Estimates, from a fitted model

For each compound: ML-estimated energy gap [eV]; ML-estimated Debye characteristic temperature [kelvin]; ML-estimated volume per atom [Å³]; ML-estimated bulk modulus B [GPa]; ML-estimated enthalpy of formation from the elements [eV atom⁻¹]
SeF6, 6.77, 152, 14.77, 6.9, -1.6
Ba3Gd2P3.25Sb0.75S16, 3.08, 235, 25.2, 35.0, -1.4
Cu3As0.56Sn0.44S4, 1.08, 306, 18.88, 75, -0.31
Na0.94Cs0.06ScTe2, 1.38, 213, 29.2, 33.5, -1.4
ErInSi2W2O13, 3.83, 405, 12.58, 128, -2.7
Mn2LiRb8I13, 3.86, 118, 42.9, 12.9, -1.5
SbOsSe0.9S0.1, 0.71, 334, 19.52, 134, -0.27
K2Pb(HS)6, 2.34, 181, 19.63, 14.0, -0.51
AgY0.6Dy0.4Se2, 1.75, 210, 24.6, 56, -1.4
Ba2Rb3AsS11, 2.60, 194, 28.5, 21.5, -1.1
Cu2EuGeO4, 2.13, 320, 13.48, 94, -1.9
Bi2MgS4, 1.22, 214, 24.7, 41.3, -0.67
KBiP2O6, 3.72, 301, 15.16, 40.0, -2.2
Cr2Rb3P3Se12, 1.21, 159, 28.5, 17.8, -0.67
Gd2O12Te3, 3.50, 378, 12.98, 119, -2.0
CuCrO, 1.53, 385, 11.43, 126, -1.1